Estimates, from a fitted model

For each compound: ML-estimated melting temperature [K]; ML-estimated bulk modulus [GPa]; ML-estimated atomic volume [Å³]
Co0.093Ni0.837S (space group P63/mmc) | 1267 104 14.35
F5H4Na | 314 16.1 10.64
Cs0.5Rb1.5 | 326 2.35 96.1
diholmium triselenide | 1940 60 27.1
Ru3S (space group P4/mmm) | 1527 217 14.05
ordered Mg1.5Cd1.5PbBrF7 | 1061 58 15.43
Cs3I6Sm | 949 9.9 51.7
Dy2NiSO6 | 1629 124 11.95
AlSn3 | 624 54 24.6
CdLu | 1484 68 24.1
tellurium(II) chloride | 481 14.9 29.7
Br3Cl9La3Ru | 888 31.9 27.3
O10Sn3Sr4 | 2149 152 13.73
diyttrium tritelluride | 1798 39.1 33.5
Rb2SeF6 | 721 17.8 17.67
BiF6Rh | 903 27.1 14.18
FePtSi | 1354 193 13.31
BaK2O8Sb2Zn | 1475 72 15.06
Cl6Rb3Sm | 1065 15.6 35.6
Cs2NdF5 (space group Pnma) | 1096 27.0 22.0
Au12As4Se13 | 697 26.7 23.4
Na0.96Rb0.04Br | 982 20.1 27.4
B2H9C3O12 | 446 16.6 9.54
BNiPt2Y | 1711 175 14.43
Ge5MgNa2O12 | 1355 99 11.90
AgI3Ni | 767 21.2 29.9
H12Li4MgN6 | 650 25.4 8.48
BaBi2Se4 | 1189 35.2 30.4
Ga6Nd | 946 71 19.75
GaH9C3 | 293 8.4 10.19
B9Ca2Co21Si2 | 1646 200 10.39
CuIn | 784 81 17.74